Estimates from a network trained on simulations for real and hypothetical materials:

According to ML-DD-RSH-CAM, I_S in ScPSe3S (P-1) (remark: further charges may be stable) has a transition level above valence band (+1/0) of 1.46 eV.
According to ML-DFT (r2SCAN), Zr3W11 (010) (Immm) has a work function of 4.48 eV.
According to ML-HSE06 with spin–orbit coupling, AlSb/GaP0.375Sb0.625 on In0.875Al0.125As(001) (remark: this method failed a lab check) has an electron barrier from the first layer into the second of -0.50 eV.
According to ML-r2SCAN+rVV10 with HSE06 band edges, Nd on Ca's site in Sr2CaTe3 (P-3m1) (in the growth that favours it most) (remark: further charges may be stable) has a formation energy with Fermi level in mid gap of -0.70 eV.
At the ML-HSE06+D3 level, KNdP4O12 (C2/c) (remark: 4f levels left out) shows an estimated band gap of 7.63 eV.
According to ML-r2SCAN+rVV10, amorphous Hf–Al–Zr–O–N (26.5 at.% Hf, 9.9 at.% Al, 3.2 at.% Zr, 33.3 at.% O and 27.2 at.% N) (remark: a learned potential made the glass) has a formation energy of -2.67 eV/atom.
According to ML-DFT (r2SCAN), Na4Be3S5 (C2/c) has a hole mass of 1.70 m_e.
According to ML-r2SCAN+U, Sr2Ti3O8 (P-1) (at 300 K) has an isotopically pure lattice thermal conductivity of 2.87 W/(m K).
According to ML-DFT (r2SCAN), In3Ni on amorphous ZrO2 (remark: a learned potential made the glass; this method failed a lab check) has an effective work function of 4.02 eV.
At the ML-DFT (r2SCAN) level, Na4LaYPu2S8 (P2/m) shows an electron effective mass of 16.6 m_e.
At the ML-DFT (r2SCAN) level, Cr3Mo on amorphous Al2O3 with 4.5 O/nm² between them (remark: a learned potential made the glass) shows a unrelaxed work of separation of 2.03 J/m².
According to ML-hybrid DFT (HSE06), vacancy-ordered double perovskite Cs2PdI6 has an estimated band gap of 0.60 eV.
At the ML-r2SCAN with HSE06 band edges level, HfSn on an InGaP2(110) substrate (remark: this method failed a lab check) shows an electron barrier of 0.74 eV.
At the ML-DFT (r2SCAN) level, neutral V_S in AgAlGeS4 (I-4) (S-rich) shows a formation energy of 2.19 eV.
According to ML-DFT (r2SCAN), Cu5ScO4 (Cm) (remark: without LO-TO splitting) has a highest zone-center phonon of 662 cm-1.
According to ML-r2SCAN with HSE06 band edges, V_O in ZnInAlO4 (R3m) (in the growth that favours it most) (remark: further charges may be stable) has a formation energy with Fermi level in mid gap of 0.11 eV.